Estimated by a model fitted to DFT

ML-hybrid DFT (HSE06) run on monoclinic HfO2 [P21/c], Cu on Hf's site next to interstitial Li (remark: shallow levels aren't counted) finished: (-/2-) defect level above the top of the valence band = 2.74 eV